Estimated by a model fitted to DFT

1. monoclinic HfO2 (P21/c), B on Hf's site next to interstitial F: estimated HSE06 hybrid DFT (remark: shallow levels aren't counted) acceptor level (0/1−) above E_v 1.82 eV